Surrogate-model predictions

NdS(100) [Fm-3m] deposited on CaMg2Sb2(0001) [P-3m1]
functional: ML-r2SCAN+rVV10
remark: this method failed a lab check: work of separation
work per unit area to separate the interface into two free surfaces: 0.82 J m-2

P6/mmm YB2(11-20) on Fd-3m Si(110)
functional: ML-r2SCAN+rVV10
remark: this method failed a lab check: work of separation
work per unit area to separate the interface into two free surfaces: 3.23 J m-2

Cu15Si4(110) [I-43d] deposited on SrTl(110) [Pm-3m]
functional: ML-r2SCAN+rVV10
work per unit area to separate the interface into two free surfaces: 2 J m-2

YZn(110) [Pm-3m] deposited on P2O5(100) [Pnma]
functional: ML-r2SCAN+rVV10
remark: this method failed a lab check: work of separation
work per unit area to separate the interface into two free surfaces: 0.96 J m-2

Cmcm YGe(001) on P-62m Pd2Si(10-10)
functional: ML-r2SCAN+rVV10
work per unit area to separate the interface into two free surfaces: 2.24 J m-2

Co(0001) on top of rock salt-type SrO(001)
functional: ML-r2SCAN+rVV10
remark: this method failed a lab check: a work of adhesion's change between two substrates
reversible work per unit area to separate the interface into two free surfaces: 1.03 J m-2

MgAg(111) [Pm-3m] deposited on MgAl2Se4(0001) [R-3m]
functional: ML-r2SCAN+rVV10
remark: this method failed a lab check: work of separation
work per unit area to separate the interface into two free surfaces: 0.4 J m-2

Rh(001) on top of MnP-type NiGe(111)
functional: ML-r2SCAN+rVV10
remark: this method has passed no lab check, and failed one on pairs that react
reversible work per unit area to separate the interface into two free surfaces: 4.26 J m-2

Nb4O5(100) [P42/nmc] deposited on Bi(01-12) [R-3m]
functional: ML-r2SCAN+rVV10
work per unit area to separate the interface into two free surfaces: 1.91 J m-2

P-3m1 ZrS2(0001) on P21/m PbTi3O7(001)
functional: ML-r2SCAN+rVV10
work per unit area to separate the interface into two free surfaces: 0.43 J m-2

R-3m PtCoO2(11-20) on P63/mmc Be(0001)
functional: ML-r2SCAN+rVV10
work per unit area to separate the interface into two free surfaces: 3.08 J m-2

Fm-3m Pt(100) on R-3 Pd20Te7(11-20)
functional: ML-r2SCAN+rVV10
work per unit area to separate the interface into two free surfaces: 3.08 J m-2

Ir2Si(001) [Pnma] deposited on LuS(100) [Fm-3m]
functional: ML-r2SCAN+rVV10
work per unit area to separate the interface into two free surfaces: 2.84 J m-2

NbAu2(11-20) [P6/mmm] deposited on GeS(100) [Pnma]
functional: ML-r2SCAN+rVV10
remark: this method failed a lab check: work of separation
work per unit area to separate the interface into two free surfaces: 1.39 J m-2

Tl2PtCl6(111) [Fm-3m] deposited on BaH2(001) [Pnma]
functional: ML-r2SCAN+rVV10
work per unit area to separate the interface into two free surfaces: 0.57 J m-2

La(001) on top of berlinite-type GaPO4(01−12)
functional: ML-r2SCAN+rVV10
remark: this method failed a lab check: a work of adhesion's change between two substrates
reversible work per unit area to separate the interface into two free surfaces: 2.24 J m-2

Sc(0001) on top of fluorite-type ThO2(110)
functional: ML-r2SCAN+rVV10
remark: this method failed a lab check: a work of adhesion's change between two substrates
reversible work per unit area to separate the interface into two free surfaces: 1.69 J m-2

BaWO4(001) [I41/a] deposited on Si(110) [Fd-3m]
functional: ML-r2SCAN+rVV10
work per unit area to separate the interface into two free surfaces: 0.98 J m-2

Pm-3m LaPb3(110) on Pn-3m Ag2O(110)
functional: ML-r2SCAN+rVV10
remark: this method failed a lab check: work of separation
work per unit area to separate the interface into two free surfaces: 3.31 J m-2

IrGe(011) [Pnma] deposited on La(110) [Fm-3m]
functional: ML-r2SCAN+rVV10
work per unit area to separate the interface into two free surfaces: 3.46 J m-2

V3Sb(110) [Pm-3n] deposited on BaTe(100) [Fm-3m]
functional: ML-r2SCAN+rVV10
remark: this method failed a lab check: work of separation
work per unit area to separate the interface into two free surfaces: 1.36 J m-2

HfC(100) [Fm-3m] deposited on AuSn(10-11) [P63/mmc]
functional: ML-r2SCAN+rVV10
work per unit area to separate the interface into two free surfaces: 1.64 J m-2

MgO2H2(0001) [P-3m1] deposited on CuI(111)B [F-43m]
functional: ML-r2SCAN+rVV10
work per unit area to separate the interface into two free surfaces: 0.23 J m-2

MoP(10-11) [P-6m2] deposited on Y2C(0001) [R-3m]
functional: ML-r2SCAN+rVV10
work per unit area to separate the interface into two free surfaces: 3.15 J m-2

Ti5Si3(10-10) [P63/mcm] deposited on Hf3Si2(100) [P4/mbm]
functional: ML-r2SCAN+rVV10
work per unit area to separate the interface into two free surfaces: 3.63 J m-2

Ta2N(11-2-1) [P-31m] deposited on Li(110) [Im-3m]
functional: ML-r2SCAN+rVV10
work per unit area to separate the interface into two free surfaces: 2.33 J m-2

YCu5(10-10) [P6/mmm] deposited on Na2Se(111) [Fm-3m]
functional: ML-r2SCAN+rVV10
remark: this method failed a lab check: work of separation
work per unit area to separate the interface into two free surfaces: 0.7 J m-2

Ni3Se2(10-11) [R32] deposited on Ti3AlC(100) [Pm-3m]
functional: ML-r2SCAN+rVV10
work per unit area to separate the interface into two free surfaces: 3.13 J m-2

Pt(100) [Fm-3m] deposited on NiGe(001) [Pnma]
functional: ML-r2SCAN+rVV10
work per unit area to separate the interface into two free surfaces: 4.1 J m-2

P4/mmm CuAu(101) on C2/m Ni3Sn4(001)
functional: ML-r2SCAN+rVV10
work per unit area to separate the interface into two free surfaces: 2.1 J m-2

P63/mmc Os(0001) on F-43m ZnS(110)
functional: ML-r2SCAN+rVV10
remark: this method failed a lab check: work of separation
work per unit area to separate the interface into two free surfaces: 1.65 J m-2

P63/mcm Zr5Ge3(10-10) on Pnma SrNbO3(100)
functional: ML-r2SCAN+rVV10
work per unit area to separate the interface into two free surfaces: 2.56 J m-2